# Learned estimates of DFT results for known or invented materials (not simulated directly)

tetragonal YZr₂N₃ (yttrium zirconium nitride) [I4/mmm, tetragonal] was studied in ML-r²SCAN, where its electrical resistivity at 300 K equals 22 uOhm cm.

the monoclinic SrTeO₄ (100) surface [P2₁/c, monoclinic] (from the bulk band edges) was studied in ML-HSE06, where its ionisation energy equals 6.4 eV.